BiNpLi$_{10}$C$_{4}$N$_{4}$ in No. 2
functional: ML-r²SCAN
ΔE(VB1–VB2): 0.041 eV